# Properties predicted by machine learning (not first-principles results)

[ML-r2SCAN+U and HSE06] Mn₂TiO₆ (P6̄2m, hexagonal): ε_inf = 7.3
[ML-r2SCAN] Dy₂Pt₂O₇ (Fd3̄m, cubic): modulus of rigidity (G) = 106 GPa
[ML-r2SCAN] crystalline Ti₃W electrode on a-Al₂O₃, interfacial oxygen 7 nm⁻² (remark: a learned potential made the glass; this method failed a lab check): eWF = 3.8 eV
[ML-r2SCAN] amorphous Si50Zr39Ti11 oxide (remark: a learned potential made the glass): total dielectric constant (electronic + ionic) = 10
[ML-r2SCAN+U] YTaO₄ (Pmc2₁, orthorhombic): modulus of rigidity (G) = 79 GPa
[ML-r2SCAN+rVV10 with HSE06 band edges] 1L molybdenum ditelluride in contact with tantalum carbide (100) (remark: this method failed a lab check): Ec − EF at the interface = 0.3 eV
[ML-r2SCAN+rVV10] Sr₃Mn₂Cu₂Sb₄ (P3̄m1, trigonal): predicted VBM–CBM gap = 0.1 eV
[ML-r2SCAN] YCo4O(BO3)3 (Cm): ε_inf = 3.8
[ML-r2SCAN] HfMo₂ contact to silicon(001), with Hf segregation: areal energy density of the interface = 0.1 J m⁻²
[ML-r2SCAN+rVV10] 1L WSSe (Se side down) in contact with aluminum(110): rigid work of separation = 0.5 J m⁻²
[ML-r2SCAN and HSE06] Ca₂Mg₇O₉ (R3̄, rhombohedral): ε_inf = 3.1
[ML-r2SCAN] Y₂NbO₄(AsO₄) (I4̄m2, tetragonal): average electron effective mass = 1.4 m0
[ML-r2SCAN] LiFe₂Rh₃ (Pmma, orthorhombic): formation energy = -0.2 eV per atom
[ML-HSE06] CaBi2PdO6 (R3) (remark: without LO-TO splitting): highest phonon wavenumber at q = 0 (without LO–TO splitting) = 624 1/cm
[ML-r2SCAN+rVV10] MgHgBr₄ (P4₂/ncm, tetragonal): hole effective mass mp* = 2.1 m0
[ML-r2SCAN+rVV10] platinum diselenide (0001)/BaAs₂O₆(101̄1) (P3̄1m) (remark: this method failed a lab check): work of interfacial separation = 0.3 J m⁻²